- HgTiNb2S6 (P6322), (10-13) surface: ML-r2SCAN surface energy γ 0.48 J/m2
- monoclinic RbHSO5·H2O (C2/c, no. 15): ML-HSE06 estimated VBM–CBM gap 7.40 eV